I41/amd TaBO4(110) on P21/c BaO2H2(001) was studied in ML-r2SCAN+rVV10 (remark: this method failed a lab check), where its work of interfacial separation equals 0.88 J m-2. Within ML-r2SCAN+rVV10, Rh2P(110) [Fm-3m] grown on BiNbO4(010) [Pnna] (remark: this method failed a lab check) is found to have a work of interfacial separation of 0.82 J m-2.